CdKSbHF6 [P2/m] | ML-r2SCAN+rVV10 | bulk elastic modulus: 33.3 GPa
IrGa/ZnO (0001) | ML-r2SCAN | interfacial energy γ: 1.06 J/m2
In0.0625Al0.5625Ga0.375As/Al0.6875In0.3125As heterojunction grown on InP(110) | ML-HSE06+SOC (remark: this method failed a lab check) | conduction band offset (second layer relative to the first layer): 0.15 eV
YInO3 (yttrium indium oxide) [Pnma], migration of the Y vacancy, ion charge: 3, path: the easiest | ML-HSE06 on a learned potential's paths | Em: 2.78 eV